orthorhombic Sr2InMoO5N (space group Cmc21) was studied in ML-HSE06, where its static dielectric constant equals 12.
TiN(001) on TiSi2(010) (C54 structure) was studied in ML-r²SCAN+rVV10 (remark: this method failed a lab check), where its work of separation equals 1.7 J/m².